Machine-learning estimates, not calculations

Task: estimate the ML-estimated r2SCAN+rVV10 result for P6/mmm YSi<sub>2</sub>(11-20) deposited on Pm-3m RuAl(110).
Answer: W<sub>sep</sub> 3.42 J/m²

Task: estimate the ML-estimated r2SCAN+rVV10 result for Pnma Sb<sub>2</sub>Se<sub>3</sub>(100) deposited on P4/nmm LaCuOSe(102).
Answer: W<sub>sep</sub> 0.52 J/m²

Task: estimate the ML-estimated r2SCAN+rVV10 result for Pm-3n Nb<sub>3</sub>Sn(110) deposited on Pbca PdS<sub>2</sub>(001) (remark: this method failed a lab check: work of separation).
Answer: W<sub>sep</sub> 3.79 J/m²

Task: estimate the ML-estimated r2SCAN+rVV10 result for Cmcm HfGe<sub>2</sub>(010) deposited on I-42d ZnGeAs<sub>2</sub>(100) (remark: this method failed a lab check: work of separation).
Answer: W<sub>sep</sub> 1.63 J/m²

Task: estimate the ML-estimated r2SCAN+rVV10 result for W(110) on top of Sn-terminated SrSnO<sub>3</sub>(010) (remark: this method failed a lab check: a work of adhesion's change between two substrates).
Answer: W<sub>sep</sub> 3.22 J/m²

Q: What does ML-estimated r2SCAN+rVV10 give for P4/mmm TiAlN<sub>2</sub>(001) [rock salt (100)] deposited on Fm-3m LiF(100) (remark: this method failed a lab check: work of separation)?
A: The W<sub>sep</sub> is 1.87 J/m².

Task: estimate the ML-estimated r2SCAN+rVV10 result for Pm-3m ScAl<sub>3</sub>(110) deposited on Fm-3m TaC(100).
Answer: W<sub>sep</sub> 1.9 J/m²

Task: estimate the ML-estimated r2SCAN+rVV10 result for Fm-3m Ir(111) deposited on P-3m1 BaMg<sub>2</sub>Sb<sub>2</sub>(10-11) (remark: this method failed a lab check: work of separation).
Answer: W<sub>sep</sub> 1.95 J/m²

Q: What does ML-estimated r2SCAN+rVV10 give for P4/mmm TiAl(101) deposited on I4/mcm TiSb<sub>2</sub>(112)?
A: The W<sub>sep</sub> is 2.54 J/m².

Q: What does ML-estimated r2SCAN+rVV10 give for Pm-3m LaPd3(111) on Fm-3m GeTe(100) (remark: this method failed a lab check: work of separation)?
A: The W<sub>sep</sub> is 1.81 J/m².

Q: What does ML-estimated r2SCAN+rVV10 give for Pnnm CrB4(101) on P4/nmm WO3(001) (remark: this method failed a lab check: work of separation)?
A: The W<sub>sep</sub> is 1.5 J/m².

Task: estimate the ML-estimated r2SCAN+rVV10 result for I4<sub>1</sub>/amd Sn(101) deposited on P3<sub>1</sub>21 BeF<sub>2</sub>(10-11) (remark: this method failed a lab check: work of separation).
Answer: W<sub>sep</sub> 0.44 J/m²

Task: estimate the ML-estimated r2SCAN+rVV10 result for Fm-3m HgF<sub>2</sub>(111) deposited on Immm Sr<sub>2</sub>PdO<sub>3</sub>(001).
Answer: W<sub>sep</sub> 1.24 J/m²

Q: What does ML-estimated r2SCAN+rVV10 give for P6<sub>3</sub>mc BeO(11-20) deposited on P6<sub>3</sub>mc CdSe(10-10)?
A: The W<sub>sep</sub> is 0.27 J/m².

Task: estimate the ML-estimated r2SCAN+rVV10 result for Pm-3m NiAl(111) deposited on P6<sub>3</sub>/mmc NiAs(10-11).
Answer: W<sub>sep</sub> 3.1 J/m²

Q: What does ML-estimated r2SCAN+rVV10 give for Cd(0001) on top of HfN(001) (remark: this method has passed no lab check, and failed one on pairs that react)?
A: The W<sub>sep</sub> is 1.62 J/m².

Task: estimate the ML-estimated r2SCAN+rVV10 result for Ir(111) on CoSi2(111) (fluorite structure) (remark: this method has passed no lab check, and failed one on pairs that react).
Answer: W<sub>sep</sub> 4.43 J/m²

Q: What does ML-estimated r2SCAN+rVV10 give for P4<sub>1</sub>2<sub>1</sub>2 TeO<sub>2</sub>(101) deposited on Pnma MgB<sub>4</sub>(101)?
A: The W<sub>sep</sub> is 2.09 J/m².

Task: estimate the ML-estimated r2SCAN+rVV10 result for Fm-3m PbS(110) deposited on P4<sub>2</sub>/mnm RuIn<sub>3</sub>(101).
Answer: W<sub>sep</sub> 1.09 J/m²

Task: estimate the ML-estimated r2SCAN+rVV10 result for Fm-3m TaC(100) deposited on Fm-3m LiF(100) (remark: this method failed a lab check: work of separation).
Answer: W<sub>sep</sub> 0.38 J/m²

Task: estimate the ML-estimated r2SCAN+rVV10 result for Pm-3m SrMg(100) deposited on Pm-3m AuZn(100).
Answer: W<sub>sep</sub> 2.63 J/m²

Q: What does ML-estimated r2SCAN+rVV10 give for P4/mmm CuAu(101) deposited on C2/c SrGa<sub>4</sub>O<sub>7</sub>(100) (remark: this method failed a lab check: work of separation)?
A: The W<sub>sep</sub> is 1.67 J/m².

Q: What does ML-estimated r2SCAN+rVV10 give for Fm-3m LiBr(100) deposited on F-43m InAs(100)?
A: The W<sub>sep</sub> is 0.27 J/m².

Q: What does ML-estimated r2SCAN+rVV10 give for Fddd TiGe<sub>2</sub>(111) deposited on P-3m1 MgI<sub>2</sub>(01-11) (remark: this method failed a lab check: work of separation)?
A: The W<sub>sep</sub> is 0.3 J/m².

Task: estimate the ML-estimated r2SCAN+rVV10 result for Pm-3m Sc3InN(110) on P63/mmc V2AlC(10-10).
Answer: W<sub>sep</sub> 2.32 J/m²

Task: estimate the ML-estimated r2SCAN+rVV10 result for I-42d CuBS<sub>2</sub>(101) deposited on P2/c InNbO<sub>4</sub>(110).
Answer: W<sub>sep</sub> 0.96 J/m²

Q: What does ML-estimated r2SCAN+rVV10 give for P6<sub>3</sub>/m Ti<sub>3</sub>Se<sub>4</sub>(10-10) deposited on Pa-3 MgTe<sub>2</sub>(110) (remark: this method failed a lab check: work of separation)?
A: The W<sub>sep</sub> is 1.23 J/m².

Task: estimate the ML-estimated r2SCAN+rVV10 result for Co(0001) on top of MoB<sub>2</sub>(01−12) (remark: this method has passed no lab check, and failed one on pairs that react).
Answer: W<sub>sep</sub> 3.74 J/m²

Task: estimate the ML-estimated r2SCAN+rVV10 result for Ibam Ba<sub>2</sub>ZnBi<sub>2</sub>(010) deposited on Fm-3m RbCl(100).
Answer: W<sub>sep</sub> 0.3 J/m²

Q: What does ML-estimated r2SCAN+rVV10 give for R-3 MgPSe<sub>3</sub>(0001) deposited on R3m MoS<sub>2</sub>(0001)?
A: The W<sub>sep</sub> is 0.27 J/m².

Q: What does ML-estimated r2SCAN+rVV10 give for Im-3m Na(100) on Pnma Ca2Si(100) (remark: this method failed a lab check: work of separation)?
A: The W<sub>sep</sub> is 0.65 J/m².

Q: What does ML-estimated r2SCAN+rVV10 give for Fm-3m Ac(100) deposited on P6/mmm MgB<sub>2</sub>(10-10)?
A: The W<sub>sep</sub> is 3.26 J/m².